Within ML-r2SCAN, GaCuRhZr (F-43m) is found to have a stiffness coefficient c44 of 40.0 GPa.